According to ML-DFT (r2SCAN), Zr9Ti3Nb4Fe6Co2 [Im-3] has an elastic stiffness C44 of 42.9 GPa.

At the ML-DFT (r2SCAN) level, PdIn2 [Pnnm] shows an elastic stiffness C44 of 33.1 GPa.

According to ML-DFT (r2SCAN), Mg3Zn3Al8 [Immm] has an elastic stiffness C44 of 22.6 GPa.

According to ML-DFT (r2SCAN), Ta5Zr2Co6 [R-3m] has an elastic stiffness C44 of 74.1 GPa.

At the ML-r2SCAN+rVV10 level, Ra3SbP [P2_1/c] shows an elastic stiffness C44 of 13.7 GPa.

At the ML-DFT (r2SCAN) level, TiScRhPt [Pmmm] shows an elastic stiffness C44 of 62.4 GPa.

According to ML-DFT (r2SCAN), SrRh2GaP [I4mm] has an elastic stiffness C44 of 55.3 GPa.

According to ML-DFT (r2SCAN), Sc6SnS3O2 [R-3] has an elastic stiffness C44 of 64.4 GPa.